Machine-learning estimates, not calculations

hafnon, HfSiO4, N_i with charge -1
functional: ML-HSE06
migration energy: 1.35 eV

HfO2 (P21/c), Te on interstitial sites carrying total charge +6, monoclinic
functional: surrogate r2SCAN
migration barrier: 2.77 eV